Surrogate-model predictions

Task: estimate the estimated HSE06 result for an interstitial O atom next to an extra Co atom between lattice sites in monoclinic HfO2.
Answer: binding energy of the complex formed via Co_i(+2) + O_i(-2) → Co_i–O_i(0) 1.47 eV

Task: estimate the estimated HSE06 result for a vacant Zn site adjacent to the N-on-S substitution in zinc-blende ZnS (remark: shallow levels aren't counted).
Answer: transition level above valence band (-2/-3) 1.96 eV

Task: estimate the ML-HSE06 result for the Li_Ga substitutional defect next to Sn substituting for Ga in wurtzite GaN (P63mc).
Answer: binding energy with the Fermi level at the conduction band's bottom 1.01 eV

Q: What does ML-estimated HSE06 give for Se on As's site next to Ti on Ga's site in zinc-blende GaAs (F-43m)?
A: The binding energy of the +2 complex is -0.37 eV.

Task: estimate the ML-HSE06 result for an extra, interstitial Co atom beside a Be atom at an interstitial site in 2H-MoS2 (P63/mmc) (remark: shallow levels aren't counted).
Answer: +1/0 level relative to the VBM 1.17 eV

Task: estimate the ML-estimated HSE06 result for C at a N site next to a Li atom occupying a Si site in β-Si3N4.
Answer: binding energy (positive if they attract) (C_N(+1) + Li_Si(0) → C_N–Li_Si(+1)) 3.2 eV

Task: estimate the ML-estimated HSE06 result for the 1NN complex of H at an interstitial site with an interstitial C atom in bulk 2H-WSe2.
Answer: energy released by the reaction C_i(0) + H_i(+1) → C_i–H_i(+1) 1.27 eV

Task: estimate the ML-estimated r2SCAN result for vacancy-mediated manganese diffusion in SiC (F-43m) (3C, on C's site, paired with a vacancy of C, charge +1).
Answer: migration barrier 4.96 eV